Task: estimate the ML-r2SCAN result for cubic CoSi₆₄ (P4̄3m).
Answer: energy of formation 0.0 eV/atom

Task: estimate the ML-r2SCAN result for tetragonal SrCoCuP₂ (I4̄m2).
Answer: energy of formation -0.7 eV/atom

Q: What does ML-r2SCAN+rVV10 give for trigonal Li₂TlBr₃ (P3̄1m)?
A: The energy of formation is -1.4 eV/atom.

Task: estimate the ML-r2SCAN result for rhombohedral Sm₃BiO₆ (R3̄).
Answer: energy of formation -3.1 eV/atom

Task: estimate the ML-r2SCAN result for tetragonal La₂Pd₄GaZn₃ (P4mm).
Answer: energy of formation -0.7 eV/atom

Task: estimate the ML-r2SCAN result for tetragonal Sn₄RuIr (P4/mmm).
Answer: energy of formation -0.1 eV/atom

Task: estimate the ML-r2SCAN result for monoclinic Y₄Al₇GaNi₁₄ (C2/m).
Answer: energy of formation -0.6 eV/atom

Q: What does ML-r2SCAN give for triclinic Ba₃HfSn₁₂GeO₁₈ (P1̄)?
A: The energy of formation is -1.9 eV/atom.